Q: What does ML-DFT-r2SCAN give for ordered Al<sub>0.5</sub>In<sub>0.25</sub>Ga<sub>0.25</sub>NiPdN (space group No. 156)?
A: The bulk modulus under hydrostatic loading is 183 GPa.

Q: What does ML-r2SCAN+rVV10 give for CaSnS<sub>2</sub> (space group No. 31)?
A: The bulk modulus under hydrostatic loading is 46 GPa.

Task: estimate the ML-DFT-r2SCAN result for Cu<sub>2</sub>W<sub>3</sub>P<sub>5</sub> (space group No. 128).
Answer: bulk modulus under hydrostatic loading 188 GPa

Q: What does ML-r2SCAN+rVV10 give for Ba<sub>2</sub>TiSe<sub>5</sub> (space group No. 14)?
A: The bulk modulus under hydrostatic loading is 35 GPa.

Q: What does ML-r2SCAN+rVV10 give for Sr<sub>3</sub>Sc<sub>4</sub>Al<sub>2</sub>Se<sub>6</sub> (space group No. 8)?
A: The bulk modulus under hydrostatic loading is 57 GPa.

Task: estimate the ML-DFT-r2SCAN result for NiSi<sub>3</sub>P<sub>4</sub> (space group No. 121).
Answer: bulk modulus under hydrostatic loading 107 GPa

Task: estimate the ML-r2SCAN+rVV10 result for C<sub>18</sub>H<sub>12</sub>ClV<sub>2</sub>N<sub>4</sub>O<sub>2</sub> (space group No. 40).
Answer: bulk modulus under hydrostatic loading 17 GPa

Q: What does ML-DFT-r2SCAN give for LaYNi<sub>2</sub>Al<sub>4</sub> (space group No. 38)?
A: The bulk modulus under hydrostatic loading is 85 GPa.

Q: What does ML-DFT-r2SCAN give for DyIrGa<sub>5</sub> (space group No. 123)?
A: The bulk modulus under hydrostatic loading is 103 GPa.

Task: estimate the ML-DFT-r2SCAN result for Zr4InSiC2 (space group P-6m2, no. 187).
Answer: bulk modulus under hydrostatic loading 138 GPa

Q: What does ML-DFT-r2SCAN give for TaCr<sub>2</sub>B<sub>6</sub> (space group No. 71)?
A: The bulk modulus under hydrostatic loading is 277 GPa.

Task: estimate the ML-DFT-r2SCAN result for PrMgCo<sub>4</sub>Bi<sub>4</sub> (space group No. 31).
Answer: bulk modulus under hydrostatic loading 66 GPa

Task: estimate the ML-DFT-r2SCAN result for La6CO2N2 (space group C2/m).
Answer: bulk modulus under hydrostatic loading 93 GPa

Task: estimate the ML-DFT-r2SCAN result for ScNi<sub>6</sub>Si<sub>4</sub> (space group No. 187).
Answer: bulk modulus under hydrostatic loading 194 GPa

Task: estimate the ML-DFT-r2SCAN result for La<sub>2</sub>NiRh<sub>3</sub>Cr<sub>4</sub> (space group No. 115).
Answer: bulk modulus under hydrostatic loading 107 GPa

Task: estimate the ML-DFT-r2SCAN result for Ag<sub>5</sub>ZnGa<sub>2</sub> (space group No. 71).
Answer: bulk modulus under hydrostatic loading 89 GPa

Task: estimate the ML-DFT-r2SCAN result for Mg<sub>3</sub>Ni<sub>3</sub>Al (space group No. 166).
Answer: bulk modulus under hydrostatic loading 94 GPa

Q: What does ML-DFT-r2SCAN give for Ba2PdZnAu6 (space group R-3m)?
A: The bulk modulus under hydrostatic loading is 72 GPa.

Q: What does ML-r2SCAN+U give for MnTi2SbO8 (space group Cmmm)?
A: The bulk modulus under hydrostatic loading is 205 GPa.

Q: What does ML-DFT-r2SCAN give for LiYGe (space group No. 62)?
A: The bulk modulus under hydrostatic loading is 62 GPa.

Q: What does ML-DFT-r2SCAN give for Ra<sub>3</sub>LaGdO<sub>6</sub> (space group No. 167)?
A: The bulk modulus under hydrostatic loading is 83 GPa.

Task: estimate the ML-DFT-r2SCAN result for Na<sub>3</sub>LaAs<sub>2</sub> (space group No. 31).
Answer: bulk modulus under hydrostatic loading 35 GPa

Q: What does ML-DFT-r2SCAN give for Zr<sub>8</sub>Nb<sub>21</sub>In<sub>3</sub>O<sub>8</sub> (space group No. 1)?
A: The bulk modulus under hydrostatic loading is 173 GPa.

Task: estimate the ML-DFT-r2SCAN result for Y<sub>8</sub>MnGa<sub>3</sub>FeCo<sub>3</sub> (space group No. 1).
Answer: bulk modulus under hydrostatic loading 65 GPa